At the ML-r2SCAN+rVV10 level, AlZrNS2 (space group Pm) shows a volume per atom of 18.5 Å³/atom. According to ML-r2SCAN, LaNiPdAu (space group R3m) has a solar absorptance αs (opaque) of 43.1 %. At the ML-r2SCAN level, AsCu3La2 (space group Cmmm) shows a 650 nm reflectance of 47.9 %. At the ML-r2SCAN level, Ca3Mg9Al4P12 (space group P2_1/m) shows an estimated dE_g/d ln V of 1.46 eV. At the ML-HSE06 with spin–orbit coupling level, the interface of Hg0.1875Mg0.8125S0.4375Se0.1875Te0.375 with Ga0.4375In0.5625As grown on GaSb(110) shows an estimated band gap of In0.5625Ga0.4375As of 0.250 eV. According to ML-r2SCAN with spin–orbit coupling, Ba2YO3I (space group C2) has a SOC-induced spin-splitting parameter α (conduction band) of 0.0796 eV Å. At the ML-r2SCAN level, CCrO4(OH) (space group P2_1/c) shows a vibrational Helmholtz energy A_vib at 600 K of 43 meV per atom. According to ML-r2SCAN+rVV10, Ba3Al2Sb4 (space group Pnma) has a gap to the next-higher conduction band of 0.00 eV. At the ML-r2SCAN level, La3Pd2Co9 (space group P4/mmm) shows an ε2^inter(5 eV) of 7.36. According to ML-r2SCAN, Ga2ZrPt3 (space group Cmmm) has an electronic DOS g(EF) of 0.319 per eV per atom. According to ML-r2SCAN, La2YScO6 (space group P2_1/c) has a slope of Eg versus pressure of 11 meV/GPa. At the ML-r2SCAN level, YMgNi2In4 (space group Amm2) shows a T_lum (film thickness 10 nm) of 21.5 %. At the ML-r2SCAN+U level, GaCrF4 (space group C2/c) shows a TD derived from the average phonon frequency of 518 K. According to ML-r2SCAN, Ba11(SiN2)2N6 (space group P4_2/mnm) has a gap to the next-higher conduction band of 0.22 eV. According to ML-r2SCAN, Co2Ni3In (space group R3m) has a Debye temperature TD of 387 K. At the ML-r2SCAN+U level, Mn5Sc(PO4)6 (space group P1) shows an elastic constant C12 of 97 GPa.